ZnAlAsSe (R3m), O on Se's site / an ML model of the study of a defect (r2SCAN, against HSE06's band edges) (remark: further charges may be stable) / defect formation energy for a midgap Fermi level, minimized over the allowed atomic chemical potentials: 2.4 eV
CaIn2S4 (P4122) / ML-r2SCAN+rVV10 / electron effective mass: 0.20 m0
H8 Mo1 Na3 (I$\bar{4}$2m, No. 121) / ML-r²SCAN / estimated E$_g$: 1.7 eV
Cd7 Mg1 S4 Te4 (F$\bar{4}$3m, No. 216), diffusion of interstitial Cd, ion charge: 2, path: the easiest / ML-HSE06 on a learned potential's paths / migration energy ΔE$_m$: 0.5 eV